{"compound": "Mn₂GeO₄", "space_group": "Imma", "method": "ML-r2SCAN+U shifted to the HSE06 gap", "direct absorption at 589 nm [per μm]": 0}
{"compound": "Y4Cd2Cl3O7F", "space_group": "P212121", "method": "ML-r2SCAN shifted to the HSE06 gap", "direct absorption at 589 nm [per μm]": 0}